{"formula": "CoCdLa2O6", "sg": "No. 148", "xc": "ML-r2SCAN+U shifted to the HSE06 gap", "direct absorption coefficient at 589 nm [per μm]": 0.0}
{"formula": "TiZr3O8", "sg": "No. 121", "case": "Fe interstitial (Fe(i))", "xc": "ML-r2SCAN, against HSE06's band edges", "deepest defect transition level, from the nearer of the VBM and CBM [eV]": 2.45}